Formula & Symmetry & Method & Remark & Predicted VBM–CBM gap [eV] \\
\hline
LaY6BiO12 & Pm & ML-HSE06 & - & 3.93 \\
Sr3InSn3 & Cmce & ML-HSE06 & - & 0.00 \\
PrBO$_{3}$ & P2$_{1}$2$_{1}$2$_{1}$ & ML-HSE06+D3 & 4f levels left out & 6.65 \\
C$_{10}$H$_{20}$N$_{2}$O$_{8}$ & Pc & ML-HSE06 & - & 6.39 \\
La$_{2}$Al$_{8}$N$_{7}$F$_{4}$ & Pmn2$_{1}$ & ML-HSE06 & - & 0.00 \\
C$_{13}$H$_{12}$BrNO & P-1 & ML-HSE06 & - & 3.84 \\
Mn$_{7}$NbGe$_{16}$O$_{42}$(O$_{2}$)$_{3}$ & P1 & ML-HSE06 & - & 2.80 \\
Cu$_{2}$MnSe$_{4}$ & Imma & ML-HSE06 & - & 0.00 \\
MnIn2O4 & Fd-3m & ML-HSE06 & - & 2.24 \\
C8H8BiBr3N4 & P-1 & ML-HSE06 & - & 3.19 \\
La$_{3}$AcI$_{3}$ & I4$_{1}$32 & ML-HSE06 & - & 0.00 \\
Ca$_{2}$SnB$_{2}$O$_{7}$ & P1 & ML-DD-r²SCANH & - & 7.01 \\
monoclinic WBr2Cl2 & Cc & ML-HSE06 & - & 1.12 \\
Na$_{5}$AlSe$_{4}$ & P-42m & ML-HSE06 & - & 3.00 \\
Bi$_{2}$AmO$_{4}$I & P4/mmm & ML-HSE06 & - & 1.63 \\
CaBeAlPN4 & P31 & ML-HSE06 & - & 5.01 \\